crystal, theory, remark, result
SrxPb1−xTiO3 (x = 0.5)–KTaxSb1−xO3 (x = 0.25) heterointerface on Ca0.5Pb0.5SnO3(001), an ML model of a dielectric-dependent hybrid with spin–orbit coupling, this method failed a lab check, conduction band offset of KTa0.25Sb0.75O3 with respect to Sr0.5Pb0.5TiO3 -1.16 eV
β-AlGaO3/β-Al0.5In0.25Ga1.25O3 on β-Al0.25Ga1.75O3(001), an ML model of a dielectric-dependent hybrid with spin–orbit coupling, this method failed a lab check, conduction band offset of β-Al0.5In0.25Ga1.25O3 with respect to β-AlGaO3 -0.75 eV